Calculated results with some random noise added

Within approximate HSE06, Al in place of one In atom paired with N at an O site in cubic In2O3 is found to have a reaction energy gain for Al_In(0) + N_O(0) → Al_In–N_O(0) of 0.14 eV.